Rough figures, taken from calculations and perturbed at random

* monoclinic Ga2O3, beryllium substituting for gallium next to titanium substituting for gallium: approximate HSE06 hybrid DFT (remark: the host may rearrange around Be_Ga–Ti_Ga(+2)) transition level ε(+/2+) measured down from the CBM 4.03 eV
* 4H-SiC (P6_3mc, no. 186), carbon divacancy: approximate HSE06 hybrid DFT transition level ε(−/0) measured down from the CBM 0.93 eV